Estimates for ideal, clean interfaces

Task: estimate the ML-estimated r2SCAN+rVV10 result for Pd(111) on a Bi₂O₃(1̄01) substrate (remark: this method failed a lab check: a work of adhesion's change between two substrates).
Answer: work of interfacial separation per unit area 1.2 J/m²